Estimates for ideal, clean interfaces

We ran ML-predicted r2SCAN+rVV10 on the orthorhombic V6Si5(110)/TaN(11-20) (P-62m) interface and found that its work of separation is 3.07 J/m². We ran ML-predicted r2SCAN+rVV10 on the B2 NdCd(111)/face-centered cubic Ag(100) interface and found that its work of separation is 1.99 J/m². We ran ML-predicted r2SCAN+rVV10 on the cubic ZrC(100)/orthorhombic Nb3B4(001) interface and found that its work of separation is 3.3 J/m². We ran ML-predicted r2SCAN+rVV10 on P63/mmc LiO(0001) on Cmcm KCuO2(110) and found that its work of separation is 1.36 J/m².